Crystal & Space group & System & Theory & Remark & Result \\
\hline
LiIrGe & Pnma & (101) surface & ML-r2SCAN & - & electron work function 3.5 eV \\
B4 Bi2 Co1 O12 Sc1 & R3̄, #148 & - & ML-HSE06 & - & predicted E_g 3.5 eV \\
Al5 Co1 Ni4 & P4/mmm, #123 & - & ML-r2SCAN & - & incompressibility 177 GPa \\
Cu1 Ni1 P2 Zr4 & Pm, #6 & - & ML-r2SCAN & - & G 90 GPa \\
LiLa4CuO8 & Cmmm & (110) surface, from the bulk band edges & ML-HSE06 & - & ionisation energy 4.3 eV \\
amorphous Si₀.₆₈Zr₀.₂₃Ga₀.₀₉O₁.₉₅₅ & - & - & ML-r2SCAN+rVV10 & a learned potential made the glass & formation energy per atom (E_form) -3.0 eV per atom \\
interface of In₀.₁₈₇₅Ga₀.₈₁₂₅As₀.₆₂₅Sb₀.₃₇₅ with CdS (substrate: CdSe₀.₃₇₅Te₀.₆₂₅(001)) & - & - & ML-HSE06 + SOC & this method failed a lab check & VBM of In₀.₁₈₇₅Ga₀.₈₁₂₅As₀.₆₂₅Sb₀.₃₇₅ relative to CdS 1.5 eV \\
Sr2VI3 & P-1 & - & ML-HSE06 & - & electronic dielectric constant 4.5 \\